Rough figures, taken from calculations and perturbed at random

approximate HSE06 gives the nearest-neighbour pair of an extra H atom between lattice sites and a single Nb atom replacing W in bulk 2H-WSe2 a binding energy of the pair in charge state 0 of 0.94 eV. approximate r2SCAN predicts that Cl migration by the interstitial mechanism in MgO (Fm-3m) (rock-salt, charge -1) has a migration energy (in all three dimensions) of 1.26 eV. approximate HSE06 predicts that the Cr interstitial in charge state +3 in monoclinic ZrO2 (unpaired electrons: 3) has a diffusion barrier (along [1 0 1]) of 2.27 eV. approximate HSE06 gives an extra, interstitial chromium atom beside zinc at a silicon site in diamond cubic Si a thermodynamic charge transition level (+1/0) from the valence band of 0.33 eV. approximate HSE06 predicts that a nearest-neighbor pair of sulfur replacing an oxygen atom and a La_Hf substitution in monoclinic HfO2 (P21/c) (remark: a level of La_Hf–S_O may be missing) has a complex binding energy with E_F at the conduction band's bottom of 0.27 eV. approximate HSE06 gives a complex of Sc on the Ga site and a missing Ga atom in α-GaN (remark: Sc_Ga–v_Ga can rearrange into a lower defect) a fixed-charge binding energy for Sc_Ga(0) + v_Ga(-1) → Sc_Ga–v_Ga(-1) of 0.11 eV. approximate r2SCAN gives interstitial S diffusion in SiC (F-43m) (3C, charge +2) a migration barrier (in all three dimensions) of 2.57 eV. approximate HSE06 gives a complex of an Al_Y substitution and interstitial O in cubic Y2O3 a binding energy, neutral complex from neutral partners of 0.99 eV. approximate HSE06 predicts that W occupying one In site next to a vacant Zn site in InGaZnO4 (P2/m) (an ordered alloy) (remark: W_In(+3) may not be converged; the host may rearrange around v_Zn(+1); a lower state of v_Zn(+1) may be missing) has a complex binding energy with E_F at the valence band's top of -0.53 eV. approximate HSE06 predicts that substitutional Mg on the Si site adjacent to S occupying one O site in low quartz (SiO2) has a thermodynamic charge transition level (-1/-2) from the valence band of 4.29 eV. approximate HSE06 gives a complex of substitutional C on the O sublattice and an In atom occupying a Ga site in β-Ga2O3 (C2/m) (remark: the host may rearrange around C_O–In_Ga(+2)) a +2/0 ionization level above the VBM of 2.66 eV. approximate HSE06 predicts that As on Te's site next to P on Te's site in zinc-blende CdTe (F-43m) (remark: a lower state of As_Te–P_Te(+1) may be missing) has a transition level above valence band (+2/+1) of 0.31 eV. approximate r2SCAN predicts that O substituting C and migrating via a C vacancy in rock-salt TiC has an energy barrier for diffusion (excluding formation) (in all three dimensions) of 3.41 eV. approximate HSE06 gives Mg on C's site next to a vacancy of C in cubic diamond (C) (remark: Mg_C–v_C(-3) may not be converged) a binding energy (positive if they attract) (Mg_C(-2) + v_C(-1) → Mg_C–v_C(-3)) of 6.66 eV. approximate HSE06 predicts that B on Ga's site next to O on As's site in ZB GaAs has a binding energy with pair and constituents neutral of 0.48 eV. approximate r2SCAN gives diffusing Al interstitials [+1] in Cu2O (Pn-3m) (cuprite) (remark: The r2SCAN search in the smaller supercell gave a path whose top lies 0.6 eV above this path's highest saddle in that same cell; r2SCAN's barrier changed by +0.35 eV from the smaller supercell to the larger, so it may not be converged in the cell's size; In r2SCAN a form with the displaced host atom further from the guest, or the host further rearranged, lies up to 0.2 eV below the lowest compact form) a migration barrier (in all three dimensions) of 1.02 eV.